Estimates for ideal, clean interfaces

formula & method & remark & result \\
\hline
Zn (0001)/Mo$_{2}$C (101) interface & ML-r2SCAN+rVV10 & this method has passed no lab check, and failed one on pairs that react & ideal work of separation (W$_{sep}$) 2.67 J/m^2 \\
P63/mmc Ti(0001) on I4/mmm Rb2HgO2(001) & ML-r2SCAN+rVV10 & this method failed a lab check: work of separation & separation work 0.34 J/m^2 \\
Pm-3m MgPd(111) on F-43m GaP(111)A & ML-r2SCAN+rVV10 & this method failed a lab check: work of separation & separation work 2.26 J/m^2 \\
Sr(111) on Sc-ended ScB2(0001) (aluminium diboride structure) & ML-r2SCAN+rVV10 & this method has passed no lab check, and failed one on pairs that react & ideal work of separation (W$_{sep}$) 1.39 J/m^2 \\
ScSe (100) on a ScRh$_{3}$ (100) substrate & ML-r2SCAN+rVV10 & - & separation work 3.18 J/m^2 \\
P42/mnm V8N(100) on F-43m SiC(110) & ML-r2SCAN+rVV10 & this method failed a lab check: work of separation & separation work 5.63 J/m^2 \\
Ti$_{2}$GaC (0001) on a zinc-blende BN (111)A substrate & ML-r2SCAN+rVV10 & this method failed a lab check: work of separation & separation work 4.6 J/m^2 \\
LaMg$_{2}$ (111) on a MgAg (100) substrate & ML-r2SCAN+rVV10 & - & separation work 2.05 J/m^2 \\
Dy (10-10) on a HfSiS (001) substrate & ML-r2SCAN+rVV10 & - & separation work 1.78 J/m^2 \\
VN (100) on a MnAl (001) substrate & ML-r2SCAN+rVV10 & - & separation work 4.14 J/m^2 \\
C2/m Sr2Ru3O10(100) on Fm-3m Co2MnSi(110) & ML-r2SCAN+rVV10 & - & separation work 2.16 J/m^2 \\
Pt$_{2}$Si (101) on a NdZn (111) substrate & ML-r2SCAN+rVV10 & - & separation work 3.23 J/m^2 \\
Sc$_{5}$Si$_{3}$ (0001) on a hexagonal ZnS (0001)A substrate & ML-r2SCAN+rVV10 & this method failed a lab check: work of separation & separation work 2.35 J/m^2 \\
YOF (0001) on a NaF (100) substrate & ML-r2SCAN+rVV10 & - & separation work 0.45 J/m^2 \\
Pa (101) on a RhTe (10-11) substrate & ML-r2SCAN+rVV10 & - & separation work 4.38 J/m^2 \\
Ce (001)/TiB (101) interface & ML-r2SCAN+rVV10 & this method has passed no lab check, and failed one on pairs that react & ideal work of separation (W$_{sep}$) 3.35 J/m^2 \\